In place of calculations or measurements, all entries below give a machine-learned model's estimate of what the named method would yield. Some random noise has been added.

[ML-predicted HSE06] The neutral-pair binding energy (positive when the pair is more stable than its separate neutral parts) for the nearest-neighbour configuration of the Si-on-W substitution and the P-on-Se substitution in monolayer WSe2 is about 0.7 eV.
Method: ML-predicted HSE06; property: pair stabilization energy (energy saved by combining two neutral defects into a neutral complex); structure: the 1NN complex of an extra Cu atom between lattice sites with an extra Cr atom between lattice sites in ZnS; value: about 0.63 eV.
For the relaxed work of separation (cost per unit area of detaching the film, with the impurity on the more favourable face) for the Pd(001)/C-ended tungsten carbide-type WC(0001) stack with 1.1e15 P atoms per square centimetre between the layers (remark: this method has passed no lab check, and failed one on pairs that react), the ML-predicted r2SCAN+rVV10 value is about 2.80 J/m2.
Note that the ML-predicted HSE06 pair stabilization energy (energy saved by combining two neutral defects into a neutral complex) for the first-neighbour pair formed by one Cl atom in place of a host S atom and Cl substituting for S in bulk 2H-MoS2 is 0.1 eV.
The ML-predicted r2SCAN functional places the interfacial segregation energy (energy at the preferred interface site, taking the semiconductor interior as zero) for an extra Zn atom between lattice sites where C49-TiSi2 meets SiGe(110) (remark: an idealized interface) at -2.47 eV.
Next is a single Ag atom replacing Si and one vanadium atom in place of a host Ge atom on neighbouring sites in SiGe, ordered as zinc blende (the real alloy is random), where ML-predicted HSE06 puts the complex binding energy (sum of the two neutral formation energies minus that of the neutral pair) at about 1.43 eV.
For the defect in Si made by adding Mn at an interstitial site to a vacant site bordered by four Mg in substitutional positions, the sequential binding energy (energy with which the preformed neutral cluster holds one further neutral interstitial) expected from ML-predicted HSE06 is about 1.9 eV.
Within ML-predicted r2SCAN+rVV10, the work of separation (relaxed, with the impurity staying on whichever surface gives the lower energy) for the Sb(0001)-on-corundum-type Al2O3(0001) interface carrying 8.0e14 atoms/cm² of N (remark: this method failed a lab check: a work of adhesion's change between two substrates) comes to about 0.7 J/m².
The ML-predicted HSE06 pairwise binding energy for the nearest-neighbour configuration of the Ru_B substitutional defect and the W_B substitutional defect in bulk hexagonal BN (remark: all defects neutral) is 1.6 eV.
